Machine-learning estimates for possibly hypothetical materials (not first-principles results).

Task: estimate the ML-r²SCAN result for the monoclinic Tl$_{4}$In$_{2}$Cr$_{3}$HfTi$_{2}$Se$_{16}$(100) surface [C2].
Answer: ΔE_H* (r2SCAN) 0.0 eV